{"formula": "Ba2Sc2Te5", "sg": "C2/m", "case": "(001) surface", "xc": "ML-r²SCAN", "surface energy [J m⁻²]": 0.33}
{"formula": "CoSbS (cobalt antimony sulfide)", "sg": "P2/m", "case": "(10-1) face", "xc": "ML-r²SCAN", "surface energy [J m⁻²]": 0.74}